# Machine-learning estimates for materials that may not exist

## C15 NdMg<sub>2</sub>(110)/tetragonal MnO<sub>2</sub>(100)
ML-r2SCAN+rVV10 results
remark: this method failed a lab check
interfacial work of separation: 4.73 J/m2

## cubic CoAl(100)/cubic ZrN(100)
ML-r2SCAN+rVV10 results
remark: this method failed a lab check
interfacial work of separation: 4.19 J/m2

## tetragonal MgF<sub>2</sub>(110)/wurtzite-derived Zn<sub>2</sub>PN<sub>3</sub>(100)
ML-r2SCAN+rVV10 results
remark: this method failed a lab check
interfacial work of separation: 0.62 J/m2

## orthorhombic FeAl<sub>6</sub>(111)/InSe(0001) [P6<sub>3</sub>/mmc], coincidence cell 2
ML-r2SCAN+rVV10 results
remark: this method failed a lab check
interfacial work of separation: 0.44 J/m2